| formula | symmetry | method | remark | result |
|---|---|---|---|---|
| a-La0.39Zr0.39Ta0.14Hf0.08O1.875 | - | ML-r2SCAN meta-GGA | a learned potential made the glass | static dielectric constant 23.4 |
| cubic HoTe(100) deposited on cubic ZnSe2(100) | - | ML-r2SCAN+rVV10 | this method failed a lab check | work of separation 1.68 J/m² |
| strontium zinc silicate (Sr2ZnSi2O7) | C2/c | ML-r2SCAN meta-GGA | - | hole mass 3.6 m_e |
| Au4HfSe4 | I-42m | ML-HSE06 hybrid DFT | - | electronic permittivity 8.0 |